crystal	space group	method	hole eff. mass [m₀]
SrGa2Ge2O8	C2/c	ML-DFT-r2SCAN	12.7
InGa5S8	Cc	ML-r2SCAN+rVV10	2.93